Surrogate-model predictions

| crystal | symmetry | case | method | remark | result |
|---|---|---|---|---|---|
| sapphire (Al2O3) | - | C–Cu defect pair (C_O–Cu_i) | ML-estimated hybrid DFT (HSE06) | shallow levels aren't counted | E_CBM - E(−1/−3) 0.04 eV |
| GaSb | - | Cl–Mg defect pair (Cl_Sb–Mg_Ga) | ML-predicted hybrid DFT (HSE06) | - | E_bind ((Cl_Sb-Mg_Ga)[−1] from Cl_Sb[0] + Mg_Ga[−1], positive if bound) 0.82 eV |
| zircon-type ZrSiO4 | - | K–Li defect pair (K_i–Li_i) | estimated hybrid DFT (HSE06) | shallow levels aren't counted | E(+2/0) - E_VBM 5.22 eV |
| baddeleyite-type HfO2 | - | Si at the Hf position neighboring interstitial vanadium | ML-predicted hybrid DFT (HSE06) | - | E_bind ((Si_Hf-vanadium_i)[−1] from Si_Hf[−1] + vanadium_i[0], positive if bound) 1.66 eV |
| cuprite Cu2O | Pn-3m | Au_i diffusion, charge state -1 | surrogate hybrid DFT (HSE06) | - | migration barrier 0.5 eV |
| fluorite-type CoSi2 | Fm-3m | P–vacancy pair moving on the Co sublattice | ML-estimated DFT (r2SCAN) | - | migration barrier 3.02 eV |
| Si2N2O | Cmc21 | As on Si's site next to interstitial H | ML-predicted hybrid DFT (HSE06) | - | E_bind ((As_Si-H_i)[−2] from As_Si[−1] + H_i[−1], positive if bound) 0.14 eV |
| beta-Ga2O3 | C2/m | Y on Ga's site next to Zn on Ga's site | ML-estimated hybrid DFT (HSE06) | - | E_bind ((Y_Ga-Zn_Ga)[+1] from Y_Ga[0] + Zn_Ga[+1], positive if bound) 0.1 eV |
| GeO2 | P42/mnm | C migration by the interstitial mechanism, rutile, charge -2 | surrogate DFT (r2SCAN) | - | migration barrier 1.71 eV |
| InP | - | O–vacancy defect pair (O_P–Vac_P) | ML-hybrid DFT (HSE06) | shallow levels aren't counted | E(+2/0) - E_VBM 0.74 eV |
| 2H-MoS2 | - | Al–C defect pair (Al_Mo–C_S) | ML-predicted hybrid DFT (HSE06) | shallow levels aren't counted | E(−1/−2) - E_VBM 0.69 eV |
| Si | - | Bi–Co defect pair (Bi_Si–Co_i) | ML-estimated hybrid DFT (HSE06) | - | E_bind (neutral pair from neutral constituents, positive if bound) 0.24 eV |
| alpha-BeO | - | Ag on Be's site next to Cl on O's site | ML-hybrid DFT (HSE06) | shallow levels aren't counted | E(0/−2) - E_VBM 8.34 eV |
| tetragonal ZrO2 | P42/nmc | Pt_i diffusion, charge state 0 | ML-predicted DFT (r2SCAN) | - | migration barrier 1.48 eV |
| cubic Sc2O3 | - | Be–Zr defect pair (Be_Sc–Zr_Sc) | surrogate hybrid DFT (HSE06) | shallow levels aren't counted | E(+2/+1) - E_VBM 0.58 eV |
| BAs | F-43m | Ti migration by the interstitial mechanism, zinc-blende, charge +4 | estimated hybrid DFT (HSE06) | - | migration barrier 2.83 eV |
| tetragonal SnO | P4/nmm | Mn_i diffusion, charge state +2 | ML-predicted DFT (r2SCAN) | - | migration barrier 0.59 eV |
| Ge | - | In–Mg defect pair (In_Ge–Mg_Ge) | ML-estimated hybrid DFT (HSE06) | - | E_bind ((In_Ge-Mg_Ge)[−3] from In_Ge[−1] + Mg_Ge[−2], positive if bound) -0.93 eV |
| GaN | - | Zn_i diffusion, charge state 0 | ML-estimated hybrid DFT (HSE06) | - | migration barrier 0.67 eV |
| alpha-quartz SiO2 | P3221 | Ge on Si's site next to interstitial Fe | ML-estimated hybrid DFT (HSE06) | shallow levels aren't counted | E_CBM - E(+2/+1) 6.4 eV |
| C-type Y2O3 | - | Cl–Ge defect pair (Cl_O–Ge_Y) | surrogate hybrid DFT (HSE06) | shallow levels aren't counted | E(−2/−3) - E_VBM 5.45 eV |
| zircon-type HfSiO4 | I41/amd | Cl_i diffusion, charge state +3 | ML-DFT (r2SCAN) | - | migration barrier 1.6 eV |
| diamond-cubic C | Fd-3m | Zn_i diffusion, charge state 0 | ML-estimated DFT (r2SCAN) | - | migration barrier 3.07 eV |
| MgO | - | Ge–vacancy pair moving on the Mg sublattice, charge state 0 | ML-estimated DFT (r2SCAN) | - | migration barrier 2.63 eV |
| anatase TiO2 | I41/amd | In–Re defect pair (In_Ti–Re_Ti) | ML-hybrid DFT (HSE06) | - | E_bind ((In_Ti-Re_Ti)[+3] from In_Ti[0] + Re_Ti[+3], positive if bound) 0.05 eV |
| ZnO | - | Mo–Co defect pair (Mo_Zn–Co_i) | ML-hybrid DFT (HSE06) | shallow levels aren't counted | E(+2/+1) - E_VBM 2.08 eV |
| cubic BN | - | W–Fe defect pair (W_B–Fe_i) | ML-predicted hybrid DFT (HSE06) | - | E_bind ((W_B-Fe_i)[+2] from W_B[+1] + Fe_i[+1], positive if bound) 0.03 eV |
| 2H-WS2 | - | Li–vacancy defect pair (Li_W–Vac_W) | ML-estimated hybrid DFT (HSE06) | - | E_bind ((Li_W-Vac_W)[−3] from Li_W[−2] + Vac_W[−1], positive if bound) 0.96 eV |
| wurtzite AlN | P63mc | Ga on N's site next to Sr on Al's site | ML-estimated hybrid DFT (HSE06) | - | E_bind ((Ga_N-Sr_Al)[+3] from Ga_N[+3] + Sr_Al[0], positive if bound) 3.76 eV |
| zinc-blende ZnS | - | Ga–vacancy defect pair (Ga_Zn–Vac_Zn) | surrogate hybrid DFT (HSE06) | - | E_bind ((Ga_Zn-Vac_Zn)[+1] from Ga_Zn[+1] + Vac_Zn[0], positive if bound) 0.31 eV |
| bixbyite In2O3 | Ia-3 | Cu–Zr defect pair (Cu_In–Zr_In) | ML-estimated hybrid DFT (HSE06) | - | E_bind ((Cu_In-Zr_In)[−1] from Cu_In[−2] + Zr_In[+1], positive if bound) 0.92 eV |
| CuAu-type In0.5Ga0.5As | - | C–P defect pair (C_As–P_Ga), alloy in an ordered configuration | ML-estimated hybrid DFT (HSE06) | - | E_bind (neutral pair from neutral constituents, positive if bound) 1.19 eV |